Machine-learning estimates, not calculations

ZrO2 (space group P42/nmc), Sr migration by the interstitial mechanism, tetragonal, charge +2 by surrogate HSE06 => migration barrier 2 eV
zinc telluride (ZnTe), Al interstitial migration, q = +3 by estimated r²SCAN => migration barrier 1.09 eV
TiSi2 (space group Fddd), Pt migration by the vacancy mechanism, C54, on Si's site, paired with a vacancy of Si by estimated r²SCAN => migration barrier 1.37 eV
β-Ga2O3 (space group C2/m), Pt interstitial migration, q = +1 by surrogate r²SCAN => migration barrier 0.65 eV
3C-SiC (space group F-43m), Cr interstitial migration, q = 0 by ML-estimated HSE06 => migration barrier 3.27 eV
ordered crystalline InGaZnO4 (space group P2/m), B interstitial migration, q = +1 by estimated HSE06 => migration barrier 1.31 eV
diamond-cubic C (space group Fd-3m), V_C-mediated Br_C diffusion, q = -1 by ML-r²SCAN => migration barrier 8.52 eV
bixbyite In2O3 (space group Ia-3), Mo interstitial migration, q = +4 by ML-predicted r²SCAN => migration barrier 1.66 eV
gallium nitride (GaN), V_Ga-mediated Lu_Ga diffusion, q = -3 by ML-r²SCAN => migration barrier 2.46 eV
GeO2 (space group P42/mnm), As migration by the interstitial mechanism, rutile, charge +3 by ML-HSE06 => migration barrier 2.01 eV
monoclinic HfO2 (space group P2_1/c), Al interstitial migration, q = -1 by ML-predicted r²SCAN => migration barrier 2.16 eV
cadmium telluride (CdTe), Co interstitial migration, q = 0 by ML-estimated r²SCAN => migration barrier 0.38 eV
gallium phosphide (GaP), V_Ga-mediated Li_Ga diffusion, q = -5 by ML-predicted r²SCAN => migration barrier 1.76 eV
zinc oxide (ZnO), Ni interstitial migration, q = +1 by surrogate r²SCAN => migration barrier 0.48 eV
bixbyite Sc2O3 (space group Ia-3), Pt interstitial migration, q = +4 by estimated r²SCAN => migration barrier 2.17 eV
Al2O3 (space group C2/m), P migration by the vacancy mechanism, θ-phase, on O's site, paired with a vacancy of O, charge -1 by surrogate r²SCAN => migration barrier 4.34 eV